Learned estimates of DFT results for real and hypothetical materials (not calculations).

Hg2V2O7 [Fd-3m, no. 227] was studied in ML-r2SCAN, where its optical dielectric constant calculated with r2SCAN equals 9.3. TlPbOF [Pbcm] was studied in ML-HSE06, where its optical dielectric constant equals 4.99. CsScAg3B5O11 [P-1] was studied in ML-r2SCAN, where its optical dielectric constant equals 3.25. Within ML-HSE06, BaSr3O4 [Cmmm, no. 65] is found to have an optical dielectric constant of 3.44. Lu2MoO6 [C2/c, no. 15] was studied in ML-r2SCAN+U, where its optical dielectric constant equals 4.57. Within ML-HSE06, Mg2BiVO6 [Cmc21, no. 36] is found to have an optical dielectric constant of 3.76. Eu2ZnSi2O7 [P-421m] was studied in ML-HSE06, where its optical dielectric constant equals 3.03. Within ML-r2SCAN, BiAs3O9 [C2221, no. 20] is found to have an optical dielectric constant of 3.55. Within ML-r2SCAN, Li2GaAlO4 [Pmn21, no. 31] is found to have an optical dielectric constant calculated with r2SCAN of 2.90. NaCuTe [I41md, no. 109] was studied in ML-r2SCAN, where its optical dielectric constant equals 8.0. Within ML-HSE06, C4H6S6Zn [P21/c, no. 14] is found to have an optical dielectric constant of 3.49. Rb2SeF6 [Cc, no. 9] was studied in ML-HSE06, where its optical dielectric constant equals 2.17.